Crystal & Functional & Remark & Estimated Tauc gap [eV] \\
\hline
Hf0.29Sr0.28Ti0.27Al0.16O1.64 glass & ML-r2SCAN with HSE06's shift & a learned potential made the glass; this method failed a lab check & 4.61 \\
Ni0.32Te0.68 glass & ML-r2SCAN with HSE06's shift & a learned potential made the glass; this method failed a lab check & 1.15 \\
K0.59Pb0.41O0.7 glass & ML-r2SCAN with HSE06's shift & a learned potential made the glass; this method failed a lab check & 2.61 \\
amorphous Si55Al25B20 oxynitride with 41% N & ML-r2SCAN with HSE06's shift & a learned potential made the glass; this method failed a lab check & 5.31 \\
Hf0.68Ca0.32O1.68 glass & ML-r2SCAN with HSE06's shift & a learned potential made the glass; this method failed a lab check & 5.57 \\
Ga0.45Ge0.18Se0.37 glass & ML-r2SCAN with HSE06's shift & a learned potential made the glass; this method failed a lab check & 1.01 \\
Pb0.54Zr0.46O1.46 glass & ML-r2SCAN with HSE06's shift & a learned potential made the glass; this method failed a lab check & 3.05 \\
amorphous Si82C7B6Al5 oxide & ML-r2SCAN with HSE06's shift & a learned potential made the glass; this method failed a lab check & 7.74 \\
amorphous Ba43S27Se30 & ML-r2SCAN with HSE06's shift & a learned potential made the glass; this method failed a lab check & 2.76 \\
Ta0.74Sr0.26O2.11 glass & ML-r2SCAN with HSE06's shift & a learned potential made the glass; this method failed a lab check & 4.83 \\
aluminum yttrium oxynitride glass (Y/(Al+Y) = 0.26, N/(N+O) = 0.22) & ML-r2SCAN with HSE06's shift & a learned potential made the glass; this method failed a lab check & 4.61 \\
Ba0.43B0.35Ti0.22O1.4 glass & ML-r2SCAN with HSE06's shift & a learned potential made the glass; this method failed a lab check & 4.71 \\
amorphous Ge40Sb38Te22 & ML-r2SCAN with HSE06's shift & a learned potential made the glass; this method failed a lab check & 0.27 \\
tantalum scandium oxynitride glass (Sc/(Ta+Sc) = 0.28, N/(N+O) = 0.4) & ML-r2SCAN with HSE06's shift & a learned potential made the glass; this method failed a lab check & 3.36 \\
germanium calcium oxynitride glass (Ca/(Ge+Ca) = 0.05, N/(N+O) = 0.55) & ML-r2SCAN with HSE06's shift & a learned potential made the glass; this method failed a lab check & 3.27 \\
Sn0.32In0.32Se0.36 glass & ML-r2SCAN with HSE06's shift & a learned potential made the glass; this method failed a lab check & 0.31 \\
amorphous C43Zr33Hf24 oxide & ML-r2SCAN with HSE06's shift & a learned potential made the glass; this method failed a lab check & 5.27 \\
Si0.07Sb0.05P0.26Se0.62 glass & ML-r2SCAN with HSE06's shift & a learned potential made the glass; this method failed a lab check & 1.76 \\
Ga0.15Ge0.08Si0.43Se0.34 glass & ML-r2SCAN with HSE06's shift & a learned potential made the glass; this method failed a lab check & 1.28 \\
aluminum silicon hafnium oxynitride glass (Si/(Al+Si+Hf) = 0.27, Hf/(Al+Si+Hf) = 0.07, N/(N+O) = 0.64) & ML-r2SCAN with HSE06's shift & a learned potential made the glass; this method failed a lab check & 4.23 \\
amorphous Ni69Ga31 oxide & ML-r2SCAN with HSE06's shift & a learned potential made the glass; this method failed a lab check & 3.55 \\
Ti0.76Sc0.19Zr0.05O1.91 glass & ML-r2SCAN with HSE06's shift & a learned potential made the glass; this method failed a lab check & 4.11 \\
amorphous Ti72Y28 oxide & ML-r2SCAN with HSE06's shift & a learned potential made the glass; this method failed a lab check & 4.19 \\
P0.38Al0.36Y0.16La0.1O1.88 glass & ML-r2SCAN with HSE06's shift & a learned potential made the glass; this method failed a lab check & 6.70 \\
aluminum calcium barium oxynitride glass (Ca/(Al+Ca+Ba) = 0.27, Ba/(Al+Ca+Ba) = 0.22, N/(N+O) = 0.2) & ML-r2SCAN with HSE06's shift & a learned potential made the glass; this method failed a lab check & 3.87 \\
amorphous Ge29Sb25Te46 & ML-r2SCAN with HSE06's shift & a learned potential made the glass; this method failed a lab check & 0.41 \\
Ti0.6Hf0.29Sr0.11O1.89 glass & ML-r2SCAN with HSE06's shift & a learned potential made the glass; this method failed a lab check & 4.22 \\
silicon boron aluminum oxynitride glass (B/(Si+B+Al) = 0.33, Al/(Si+B+Al) = 0.07, N/(N+O) = 0.18) & ML-r2SCAN with HSE06's shift & a learned potential made the glass; this method failed a lab check & 5.93 \\
bismuth lutetium oxynitride glass (Lu/(Bi+Lu) = 0.34, N/(N+O) = 0.5) & ML-r2SCAN with HSE06's shift & a learned potential made the glass; this method failed a lab check & 2.24 \\
amorphous Sr31Zr26Y25Si18 oxide & ML-r2SCAN with HSE06's shift & a learned potential made the glass; this method failed a lab check & 5.42 \\
hafnium strontium aluminum oxynitride glass (Sr/(Hf+Sr+Al) = 0.12, Al/(Hf+Sr+Al) = 0.05, N/(N+O) = 0.28) & ML-r2SCAN with HSE06's shift & a learned potential made the glass; this method failed a lab check & 3.75 \\
Ge0.41As0.07Sb0.12Te0.4 glass & ML-r2SCAN with HSE06's shift & a learned potential made the glass; this method failed a lab check & 0.35 \\